| Compound | Theory | Remark | Barrier height Φ_Bn [eV] |
|---|---|---|---|
| ScB12 on Si(110) | ML-r2SCAN with HSE06 band edges | this method failed a lab check | 0.5 |